Estimates, from a fitted model

compound | ML-estimated volume per atom [Å³ per atom]
MgH6C5Br2N2Cl2 [P-1]: 14.78
NdH₆S₂NO₉: 10.35
Y₂InO₇: 12.77
ErMnGe₄: 17.71
Fe₂Al₂O₅: 10.03
Yb₅Sn₈Ge₁₁: 22.7
K₂P₂Cu: 26.0
IF₃: 17.30